ML estimates.

We ran an ML model of a dielectric-dependent hybrid with spin–orbit coupling on the interface of β-AlGaO₃ with β-(Al₀.₇₅In₀.₂₅)₂O₃ grown on β-Al₀.₅Ga₁.₅O₃(001) (remark: this method failed a lab check) and found that its ΔE_c (β-Al₁.₅In₀.₅O₃ relative to β-AlGaO₃) is -0.15 eV. We ran ML-r²SCAN on CaZrO3 in Pnma and found that its CBM effective mass is 0.82 m0. We ran ML-r2SCAN+rVV10 on P-3m1 MgAl2C2(0001) on I-42d CuAlSe2(110) (remark: this method failed a lab check) and found that its work of separation per unit area is 0.77 J/m^2. We ran ML-r2SCAN+D4 on an As₂O₂S(100) slab in Pnma and found that its surface energy σ is 0.15 J/m^2. We ran ML-r2SCAN with HSE06 band edges on PtZn on ZnO(10-10) (remark: this method failed a lab check) and found that its Φ_Bn is 0.14 eV. When TaPt3 on AlAs(001) is calculated with ML-r²SCAN, the interfacial energy γ is 0.69 J/m^2. When BaNa₂GeTe₄ in P-1 is calculated with ML-r2SCAN+rVV10, the isotopically pure average lattice thermal conductivity at 300 K (r2SCAN, BTE) is 0.41 W m⁻¹ K⁻¹. When Pd₅ZnAl₂Li₃ in P-3m1 is calculated with ML-r²SCAN, the predicted band gap is 0.00 eV.